Approximate values from a learned model for materials that may not exist (not first-principles results).

| compound | space group | theory | predicted band gap [eV] |
|---|---|---|---|
| triclinic Zn₁₃Ba₂ | P1̄, No. 2 | ML-r²SCAN | 0.00 |